# Values estimated by a neural network (not first-principles results)

Calculations on La$_{2}$OS$_{2}$ (space group Pnma) (300 K) with ML-r²SCAN+rVV10 yield an isotope-pure lattice thermal conductivity (LTC) of 3.21 W/(m K).
Calculations on the (111) facet of Zr$_{5}$S$_{8}$ (space group C2/m) with ML-r²SCAN+rVV10 yield a γ$_{surf}$ of 0.69 J/m².
With ML-r2SCAN, we obtain for the (111) surface of Ba3Ir2Ga (space group P4/mmm) an adsorption energy of H$_{2}$O calculated with the r²SCAN functional of -0.74 eV.
Calculations on glassy Si$_{30.3}$W$_{2.3}$O$_{67.4}$ with ML-r²SCAN+rVV10 (remark: a learned potential made the glass) yield a dens. of 2.55 g/cm3.